Rough figures, taken from calculations and perturbed at random

With approximate r2SCAN, we obtain for interstitially diffusing Na with charge +1 in SiC (4H) a migration enthalpy (within the (0 0 1) plane) of 2.73 eV.